Estimates, from a fitted model

Each compound, then its ML-estimated Debye temperature θ_D [K]
TaSnC = 290
SrAg$_{2}$O$_{2}$ = 240
Li$_{4}$Cd$_{3}$Si = 290
HfSi$_{2}$Pd$_{2}$ (I4/mmm) = 320
Cu$_{0.88}$Pt$_{1.12}$ = 300
Al$_{2}$IrPd$_{2}$ = 320
KFe$_{1.84}$Cu$_{0.16}$Se$_{3}$ = 180
Sr$_{2}$Cu$_{0.97}$Ni$_{0.03}$O$_{3}$ = 440
Ag$_{3}$O$_{3.96}$I$_{0.04}$ = 260
SmOs$_{2}$ = 230
Na$_{6}$Ca$_{3}$Y$_{6}$ZnSe$_{16}$ = 250
BaCo$_{2}$Sn$_{2}$ = 240
Cu₂SmO₂C = 330
MnZnPt = 270
Ta1.03Se1.98S0.02 = 200
Ca$_{3}$Se$_{22}$Ta$_{3}$Ti$_{10}$ = 260